Machine-learning estimates, not calculations

formula  functional  remark  work of separation [J m⁻²]
ScNi2(111) (Fd-3m)/HfH2(112) (I4/mmm) junction  surrogate r2SCAN+rVV10  -  3.19
P213 CoSi(110) on F-43m BeSe(110)  surrogate r2SCAN+rVV10  this method failed a lab check: work of separation  0.49
P6/mmm CoSn(10-10) on P63/mmc Ho(0001)  surrogate r2SCAN+rVV10  -  3.34
NbSe2(0001) (P6_3/mmc)/Sr(0001) (P6_3/mmc) junction  surrogate r2SCAN+rVV10  -  2.18
ErAs(100) (Fm-3m)/Cu6Sn5(100) (C2/c) junction  surrogate r2SCAN+rVV10  -  1.19
Pt(111) on Y-ended aluminium diboride-type YB2(11−21)  surrogate r2SCAN+rVV10  this method has passed no lab check, and failed one on pairs that react  4.35
W2C(010) (Pbcn)/Re(10-10) (P6_3/mmc) junction  surrogate r2SCAN+rVV10  -  5.5
Hf2S(0001) (P6_3/mmc)/CdS(110) (F-43m) junction  surrogate r2SCAN+rVV10  this method failed a lab check: work of separation  2.85
PtGe2(010) (Pnnm)/BaSrTi2O6(110) (I4mm) [perovskite (100)] junction  surrogate r2SCAN+rVV10  this method failed a lab check: work of separation  1.11
V2AlC(0001) (P6_3/mmc)/PdGe(011) (Pnma) junction  surrogate r2SCAN+rVV10  -  3.39
P63/mmc Ti(0001) on Pm-3m LaZn(100)  surrogate r2SCAN+rVV10  -  3.17
IrO2(110) (P4_2/mnm)/Yb3Si5(10-11) (P-62m) junction  surrogate r2SCAN+rVV10  -  3.21